Machine-learning estimates, not calculations

CsCl (110)/Co3O4 (110) junction / ML-r2SCAN+rVV10 / separation work: 0.8 J/m2
AcH2 (110)/RbAu (100) junction / ML-r2SCAN+rVV10 (remark: this method failed a lab check: work of separation) / separation work: 0.9 J/m2
P-6m2 TaN(10-11) on Cmc21 WP2(010) / ML-r2SCAN+rVV10 / separation work: 2.9 J/m2
Ru (10-10)/FeRh (100) junction / ML-r2SCAN+rVV10 / separation work: 4.7 J/m2
CoPt (001)/InP (100) junction / ML-r2SCAN+rVV10 (remark: this method failed a lab check: work of separation) / separation work: 3.4 J/m2
Pd4Se (100)/Ca2SnO4 (010) junction / ML-r2SCAN+rVV10 (remark: this method failed a lab check: work of separation) / separation work: 1.7 J/m2
Re (0001) on a 4H-type SiC (11−20) substrate / ML-r2SCAN+rVV10 (remark: this method failed its lab check) / ideal work of separation (W_sep): 4 J/m2
Im-3m Nb(100) on Ccce AuSn4(001) / ML-r2SCAN+rVV10 / separation work: 2.9 J/m2